Estimates from a network trained on simulations for known or invented materials:

ML-RPBE run on Tm2SrGe2O8 [Cm], (201) surface finished: H adsorption energy (RPBE) = 0.33 eV
ML-r2SCAN run on Zn4PdLi(011) [Cmcm] finished: meta-GGA (r2SCAN) adsorption energy for *Cl = -1.74 eV